# Surrogate-model predictions for real and hypothetical materials (not calculations)

crystal, functional, remark, n-type Schottky barrier [eV]
NiGa contact on ZnO(0001), ML-r2SCAN with HSE06 band edges, this method failed a lab check, 0.20
La3Sn7 contact on c-BN(001), ML-r2SCAN with HSE06 band edges, this method failed a lab check, 3.71
Tm contact on GaN(0001), ML-r2SCAN with HSE06 band edges, this method failed a lab check; 4f levels left out, 1.18
LaCu2 contact on 4H-SiC(0001), ML-r2SCAN with HSE06 band edges, this method failed a lab check, 1.24
Mo2B contact on CdS(10-10), ML-r2SCAN with HSE06 band edges, this method failed a lab check, 0.14
ZrVSi contact on CdS(0001), ML-r2SCAN with HSE06 band edges, this method failed a lab check, -0.35
NbB2 contact on ZnO(000-1), ML-r2SCAN with HSE06 band edges, this method failed a lab check, 0.05
Zr6FeAl2 contact on 4H-SiC(000-1), ML-r2SCAN with HSE06 band edges, this method failed a lab check, 1.31
Pt3Zn on ZnO(0001), ML-r2SCAN with HSE06 band edges, this method failed a lab check, 0.65
CaGe contact on Cd2SeTe(001), ML-r2SCAN with HSE06 band edges, this method failed a lab check, -0.44
α-FeSi2 contact on CdTe(001), ML-r2SCAN with HSE06 band edges, this method failed a lab check, 0.48
Ni2Ge contact on 3C-SiC(001), ML-r2SCAN with HSE06 band edges, this method failed a lab check, 0.68
PdGe contact on SiGe(110), ML-r2SCAN with HSE06 band edges, this method failed a lab check, 0.79
"Lu5Si3 contact on Si(001), with segregated P", ML-r2SCAN with HSE06 band edges, this method failed a lab check, 0.18
PdGa5 contact on 6H-SiC(0001), ML-r2SCAN with HSE06 band edges, this method failed a lab check, 1.21
HfMo2 on AlGaN2(000-1), ML-r2SCAN with HSE06 band edges, this method failed a lab check, 1.20
RhTe contact on InP(110), ML-r2SCAN with HSE06 band edges, this method failed a lab check, 0.42
Sc2Pt on 4H-SiC(000-1), ML-r2SCAN with HSE06 band edges, this method failed a lab check, 1.23
YB2 contact on diamond(001), ML-r2SCAN with HSE06 band edges, this method failed a lab check, 4.21
NbC contact on GaN(0001), ML-r2SCAN with HSE06 band edges, this method failed a lab check, 1.14
"Hf5Si3 contact on Si(001), with segregated H", ML-r2SCAN with HSE06 band edges, this method failed a lab check, 0.29
Zr3Cu4Si2 contact on InAlP2(001), ML-r2SCAN with HSE06 band edges, this method failed a lab check, 1.00
MoIr contact on 4H-SiC(000-1), ML-r2SCAN with HSE06 band edges, this method failed a lab check, 1.08
ZrMo2 contact on ZnSe(110), ML-r2SCAN with HSE06 band edges, this method failed a lab check, 0.57